Estimates from a network trained on simulations for possibly hypothetical materials (not calculations).

- BaNi5 in P6/mmm, No. 191: ML-DFT-r2SCAN unscreened Drude plasma frequency ħω_p 3.79 eV
- Ca2Nb2O7 in P-1, Nb vacancy, in the growth that favours it most: ML-r2SCAN with HSE06 band edges (remark: further charges may be stable) formation energy at the VBM for charge state +2 2.06 eV
- CaYIr2Al4 in Immm, No. 71: ML-DFT-r2SCAN opaque-surface solar absorptance α_sol 40.9 %
- Ho3NS3 in C2/c, No. 15: ML-DFT-r2SCAN elastic tensor component C33 133 GPa